Machine-learning estimates, not calculations

Q: What does ML-r2SCAN+rVV10 give for Pt(001) on Y-ended YB2(0001) (aluminium diboride structure) (remark: this method has passed no lab check, and failed one on pairs that react)?
A: The work of separation is 5.26 J/m².

Task: estimate the ML-r2SCAN+rVV10 result for P6/mmm TiB2(10-11) on Pbcm TlF(100) (remark: this method failed a lab check: work of separation).
Answer: work of separation 0.59 J/m²

Task: estimate the ML-r2SCAN+rVV10 result for cubic ZrB12 (111) grown on bcc Ta (111).
Answer: work of separation 5.67 J/m²

Task: estimate the ML-r2SCAN+rVV10 result for L12 NbIr3 (100) grown on fcc Al (100).
Answer: work of separation 6.45 J/m²

Task: estimate the ML-r2SCAN+rVV10 result for orthorhombic LaGaO3 (100) grown on perovskite YScO3 (100).
Answer: work of separation 3.14 J/m²

Q: What does ML-r2SCAN+rVV10 give for chalcopyrite-type CuPN2 (101) grown on trigonal BaMg2P2 (10-11)?
A: The work of separation is 1.99 J/m².

Q: What does ML-r2SCAN+rVV10 give for hexagonal NbAu2 (10-10) grown on orthorhombic HfSi2 (021)?
A: The work of separation is 3.63 J/m².

Task: estimate the ML-r2SCAN+rVV10 result for trirutile MgTa2O6 (101) grown on orthorhombic ScAlO3 (100).
Answer: work of separation 1.66 J/m²

Q: What does ML-r2SCAN+rVV10 give for the interface between Bi (0001) and MoN (10−10) (δ-MoN structure) (remark: this method has passed no lab check, and failed one on pairs that react)?
A: The work of separation is 0.75 J/m².

Task: estimate the ML-r2SCAN+rVV10 result for tetragonal NbPd3 (101) grown on tetragonal BaSe3 (101) (remark: this method failed a lab check: work of separation).
Answer: work of separation 3.13 J/m²

Q: What does ML-r2SCAN+rVV10 give for L21 Co2FeAl (100) grown on L10 NbIr (100)?
A: The work of separation is 4.99 J/m².

Q: What does ML-r2SCAN+rVV10 give for the interface between Al (111) and HfO2 (100) (polar orthorhombic hafnia structure) (remark: this method failed a lab check: a work of adhesion's change between two substrates)?
A: The work of separation is 1.16 J/m².

Task: estimate the ML-r2SCAN+rVV10 result for hexagonal TaB2 (0001) grown on orthorhombic Si2N2O (100) (remark: this method failed a lab check: work of separation).
Answer: work of separation 3.55 J/m²

Task: estimate the ML-r2SCAN+rVV10 result for Pm-3m ErMg(100) on R-3 MnTiO3(01-12) (remark: this method failed a lab check: work of separation).
Answer: work of separation 3.09 J/m²

Q: What does ML-r2SCAN+rVV10 give for bcc W (100) grown on orthorhombic RuSb2 (101) (remark: this method failed a lab check: work of separation)?
A: The work of separation is 3.58 J/m².

Task: estimate the ML-r2SCAN+rVV10 result for cubic ScB12 (110) grown on hexagonal AlN (11-20) (remark: this method failed a lab check: work of separation).
Answer: work of separation 3.24 J/m²

Task: estimate the ML-r2SCAN+rVV10 result for Fm-3m Ir(110) on Fm-3m LaTe(100).
Answer: work of separation 2.95 J/m²

Q: What does ML-r2SCAN+rVV10 give for hexagonal ZnS (10-10) [4H polytype] grown on monoclinic SrNb2O6 (011)?
A: The work of separation is 0.83 J/m².

Q: What does ML-r2SCAN+rVV10 give for Fm-3m HfN(100) on Pnma Pd3B(110)?
A: The work of separation is 2.94 J/m².

Q: What does ML-r2SCAN+rVV10 give for Pmmn Ag3Sn(001) on R-3m PtCoO2(11-20)?
A: The work of separation is 1.86 J/m².

Task: estimate the ML-r2SCAN+rVV10 result for orthorhombic LaScO3 (100) grown on cubic KBr (110).
Answer: work of separation 0.51 J/m²

Q: What does ML-r2SCAN+rVV10 give for orthorhombic HfSi2 (010) grown on hexagonal Zr5Ge3 (10-10)?
A: The work of separation is 4.09 J/m².

Task: estimate the ML-r2SCAN+rVV10 result for hexagonal Mg (10-11) grown on rock-salt NdTe (100).
Answer: work of separation 0.91 J/m²

Q: What does ML-r2SCAN+rVV10 give for P63/mmc MnSb(10-10) on F-43m BN(110) (remark: this method failed a lab check: work of separation)?
A: The work of separation is 0.38 J/m².

Q: What does ML-r2SCAN+rVV10 give for orthorhombic Pt2Ge3 (100) grown on tetragonal Mn2Au (103)?
A: The work of separation is 2.49 J/m².

Task: estimate the ML-r2SCAN+rVV10 result for trigonal GeO2 (01-11) grown on cubic OsSi (100).
Answer: work of separation 2.53 J/m²

Task: estimate the ML-r2SCAN+rVV10 result for fcc Cu (110) grown on tetragonal NbPd3 (112).
Answer: work of separation 3.54 J/m²

Q: What does ML-r2SCAN+rVV10 give for monoclinic Ni5Ge3 (100) grown on tetragonal BaS3 (100) (remark: this method failed a lab check: work of separation)?
A: The work of separation is 2.01 J/m².

Q: What does ML-r2SCAN+rVV10 give for Mg(0001) on ZnWO4(010) (wolframite structure) (remark: this method failed a lab check: a work of adhesion's change between two substrates)?
A: The work of separation is 1.09 J/m².

Q: What does ML-r2SCAN+rVV10 give for rhombohedral Ba3Nb2O8 (01-12) grown on PbFCl-type LaSF (001)?
A: The work of separation is 0.89 J/m².

Task: estimate the ML-r2SCAN+rVV10 result for tetragonal NbAs (001) grown on cubic SrHg (100).
Answer: work of separation 2.18 J/m²

Task: estimate the ML-r2SCAN+rVV10 result for hexagonal MnBi (10-10) grown on tetragonal ZnSnAs2 (110) (remark: this method failed a lab check: work of separation).
Answer: work of separation 1.27 J/m²